Machine-learning estimates, not calculations

[ML-DFT-HSE06] alpha-quartz GeO2 (P3121), Be on Ge's site next to N on O's site (remark: shallow levels aren't counted): transition level above valence band (+2/+1) = 1.49 eV
[ML-predicted DFT-HSE06] tetragonal rutile tin dioxide, vacancy–lithium defect pair (V_O–Li_Sn): binding energy (positive if they attract) (Li_Sn(-3) + v_O(+2) → Li_Sn–v_O(-1)) = 3.46 eV
[estimated DFT-r2SCAN] fluorite-type calcium fluoride, migration of the silicon interstitial, q = 0: migration barrier = 0.87 eV
[ML-predicted DFT-HSE06] zinc oxide (ZnO), niobium–iodine defect pair (Nb_Zn–I_O) (remark: shallow levels aren't counted): transition level above valence band (+4/+3) = 1.1 eV